{"compound": "Si3AlN", "space_group": "R-3m", "system": "neutral Si vacancy, Si-rich", "method": "ML-r²SCAN", "E_f [eV]": 2.2}
{"compound": "In0.625Ga0.375Sb/InAs0.875Sb0.125 on GaSb(001)", "method": "ML-HSE06 + spin-orbit coupling", "remark": "this method failed a lab check", "conduction band offset (InAs0.875Sb0.125 relative to In0.625Ga0.375Sb) [eV]": -0.7}
{"compound": "Cr(110) on CeO2(111) (fluorite structure)", "method": "ML-r2SCAN+rVV10 with HSE06 band edges", "electron barrier height [eV]": 0.6}
{"compound": "Ir (iridium)", "space_group": "No. 225", "system": "Pt at infinite dilution", "method": "ML-r²SCAN", "solution energy E_sol (elemental solute reference) [eV]": 0.3}